Estimates, from a fitted model

# ML-estimated band gap [electronvolts]; ML-estimated thermal conductivity [W/(m K)]; ML-estimated formation enthalpy per atom [eV/at.]
Al2Fe2Lu2O9 [Pbam]: 2.33 5.6 -3.0
Rb5(PO4)Te: 3.06 0.81 -2.0
Mo0.92S0.08O3: 2.89 4.29 -1.9
Sr3Na0.8Li0.2NbO6: 4.07 1.37 -3.0
B4C0.92Si0.08: 1.74 71 -0.11
Ag2CoSnS4: 1.52 0.93 -0.40
Cu3Mo2O7: 2.31 1.54 -1.4
TeBSb: 0.85 9.2 0.04